A fitted model's guesses for real and hypothetical materials (not simulated directly)

Crystal & Space group & Functional & m$_h$* [m_0] \\
\hline
Ru$_{11}$CoO$_{48}$ & P1, #1 & ML-r²SCAN+rVV10 & 24.0 \\